Estimated by a model fitted to DFT

formula & symmetry & system & functional & pair binding energy (Fermi level in the middle of the gap, energy cost of separating the pair) [eV] \\
\hline
o-HfO$_{2}$ & Pca2$_{1}$ & complex formed by Hf-site Ta and Hf-site Be & estimated HSE06 & 0.66 \\